Estimates for ideal, clean interfaces

ML-r2SCAN+rVV10 run on film of orthorhombic Ag2O3(010) on cubic CaO(100) finished: work of interfacial separation = 1.86 J m⁻²